Estimated by a model fitted to DFT

Compound; Method; Remark; W_sep [J/m^2]
MgCu2-type NdPt2 (100)/cubic LaMg (110); surrogate r2SCAN+rVV10; -; 2.71
Re (0001) on top of SrO (001); surrogate r2SCAN+rVV10; this method failed a lab check: a work of adhesion's change between two substrates; 1.01
tetragonal MoSi2 (101)/rhombohedral Ni3C (10-14); surrogate r2SCAN+rVV10; -; 4.59
tetragonal BaSe3 (001)/orthorhombic Ag2BaSnSe4 (001); surrogate r2SCAN+rVV10; -; 0.65
Pm-3m MgPd(110) on Fm-3m KBr(110); surrogate r2SCAN+rVV10; this method failed a lab check: work of separation; 0.45
B3 AlSb (100)/sodalite-type Ca4Al6O13 (100); surrogate r2SCAN+rVV10; -; 1.11
monoclinic CuAl (10-1)/δ-TaNi3 (001); surrogate r2SCAN+rVV10; -; 4.07
cubic K2Pt (110)/brownmillerite Ca2Al2O5 (010); surrogate r2SCAN+rVV10; -; 1.25
B2 SmRh (100)/orthorhombic Ag3Sn (001); surrogate r2SCAN+rVV10; -; 2.82
I4/mmm NbPd3(101) on Pnma NiGe(101); surrogate r2SCAN+rVV10; -; 4.03
monoclinic Pt5Se4 (001)/tetragonal BaHI (001); surrogate r2SCAN+rVV10; this method failed a lab check: work of separation; 0.35
RuAl(110) on Al-ended V2AlC(0001) (211 MAX structure); surrogate r2SCAN+rVV10; this method has passed no lab check, and failed one on pairs that react; 4.03
Ti (0001) on top of Li2SiO3 (100); surrogate r2SCAN+rVV10; this method failed a lab check: a work of adhesion's change between two substrates; 1
orthorhombic Ag3Sn (001)/cubic FeNi3 (100); surrogate r2SCAN+rVV10; -; 2.92
monoclinic Ir4Si5 (001)/hexagonal Sc2O2S (0001); surrogate r2SCAN+rVV10; this method failed a lab check: work of separation; 2.14
orthorhombic Zr3AlN (001)/hexagonal Co (0001); surrogate r2SCAN+rVV10; -; 3.83
ζ-Fe2N-type V2C (110)/rhombohedral RbTmO2 (10-14); surrogate r2SCAN+rVV10; this method failed a lab check: work of separation; 2.02
Pm-3m ZrRu(100) on P63/mmc Hf(0001); surrogate r2SCAN+rVV10; -; 5.43
hexagonal Be (0001)/cubic LaB6 (111); surrogate r2SCAN+rVV10; -; 2.33
A-Nd2O3 (0001)/rhombohedral RbErS2 (0001); surrogate r2SCAN+rVV10; -; 0.21
tetragonal Pt3Ge (112)/orthorhombic BaB2Se6 (001); surrogate r2SCAN+rVV10; this method failed a lab check: work of separation; 1.05
P4/mbm Hf3Si2(111) on P4/mbm RbAlF4(100); surrogate r2SCAN+rVV10; this method failed a lab check: work of separation; 0.95
Pt3Sn (111) on top of C-terminated W2C (110); surrogate r2SCAN+rVV10; this method has passed no lab check, and failed one on pairs that react; 2.9
rhombohedral KYS2 (0001)/MoSi2-type OsAl2 (110); surrogate r2SCAN+rVV10; -; 0.44
trigonal Sb2Te (0001)/α-Tl (0001); surrogate r2SCAN+rVV10; -; 0.54
C49 HfGe2 (001)/rhombohedral CuRhO2 (10-14); surrogate r2SCAN+rVV10; this method failed a lab check: work of separation; 2.74
R-3 ZnPdF6(01-12) on R-3c InBO3(10-11); surrogate r2SCAN+rVV10; -; 0.87
cubic LaSn3 (111)/scheelite HfGeO4 (001); surrogate r2SCAN+rVV10; this method failed a lab check: work of separation; 0.66
orthorhombic CoB (001)/tetragonal Hf3Te2 (001); surrogate r2SCAN+rVV10; -; 0.98
tetragonal CdSnP2 (110)/cubic perovskite KMgH3 (110); surrogate r2SCAN+rVV10; -; 1.02
monoclinic TaSe3 (10-2)/NaCl-type KI (110); surrogate r2SCAN+rVV10; this method failed a lab check: work of separation; 0.2
Ni (001) on top of NaCl (001); surrogate r2SCAN+rVV10; this method failed a lab check: a work of adhesion's change between two substrates; 0.56